{"compound": "Ho2Ta2C3", "space_group": "#12", "method": "ML-r²SCAN", "unscreened plasma frequency [eV]": 3.28}
{"compound": "TiRh2Ga2", "space_group": "#164", "method": "ML-r²SCAN", "unscreened plasma frequency [eV]": 4.81}
{"compound": "Sr2Ni5Pd5", "space_group": "#47", "method": "ML-r²SCAN", "unscreened plasma frequency [eV]": 3.83}
{"compound": "La5Ca4In", "space_group": "P4/mmm", "method": "ML-r²SCAN", "unscreened plasma frequency [eV]": 2.26}
{"compound": "Nd2Pd2Sn", "space_group": "#15", "method": "ML-r²SCAN", "unscreened plasma frequency [eV]": 2.09}
{"compound": "Zr3Fe8Ge", "space_group": "#160", "method": "ML-r²SCAN", "unscreened plasma frequency [eV]": 2.25}
{"compound": "Ca3Sc3Ni2Pt4", "space_group": "#63", "method": "ML-r²SCAN", "unscreened plasma frequency [eV]": 2.80}
{"compound": "Hf6C", "space_group": "R-3", "method": "ML-r²SCAN", "unscreened plasma frequency [eV]": 2.40}